Formula; Symmetry; Functional; Remark; Result
1L BiOCl contacted by HfN (100); -; ML-r2SCAN+rVV10; -; unrelaxed separation energy per unit area 1.18 J m⁻²
Ba2In7Ge; P4mm; ML-r²SCAN; -; predicted bandgap 0.00 eV
AlGaSb (Al fraction 0.0625)–AlGaSb (Al fraction 0.9375) heterointerface, coherently strained to (001)-oriented CdTe; -; ML-HSE06 + spin-orbit coupling; this method failed a lab check; valence band discontinuity ΔEv (positive if higher in the first layer) 0.42 eV
Al0.125Ga0.875As0.875Sb0.125–Al0.625Ga0.375As0.5Sb0.5 heterointerface, coherently strained to (110)-oriented InP; -; ML-HSE06 + spin-orbit coupling; this method failed a lab check; valence band discontinuity ΔEv (positive if higher in the first layer) 0.05 eV